Estimates, from a fitted model

Room-temperature ML-estimated indentation hardness of Si6P: 4.6 GPa

Room-temperature ML-estimated indentation hardness of Li3TlSnS4: 0.30 GPa

Room-temperature ML-estimated indentation hardness of SmZn6: 4.0 GPa

Room-temperature ML-estimated indentation hardness of Cd2SiW5: 8 GPa

Room-temperature ML-estimated indentation hardness of MnLi: 5.2 GPa